Estimated by a model fitted to DFT

{"compound": "4H-silicon carbide", "system": "iron–magnesium complex (FeSi–MgSi)", "method": "estimated HSE06 hybrid DFT", "complex binding energy (neutral pair from neutral constituents, positive if bound) [eV]": 0.74}
{"compound": "monoclinic hafnia", "space_group": "No. 14", "system": "indium–lanthanum complex (InHf–LaHf)", "method": "estimated HSE06 hybrid DFT", "complex binding energy (neutral pair from neutral constituents, positive if bound) [eV]": 1.25}
{"compound": "α-Al2O3", "space_group": "R-3c", "system": "interstitial Co next to interstitial H", "method": "ML-predicted HSE06 hybrid DFT", "complex binding energy ((Co_i–H_i)^{0} from Co_i^{+} + H_i^{-}, positive if bound) [eV]": 1.32}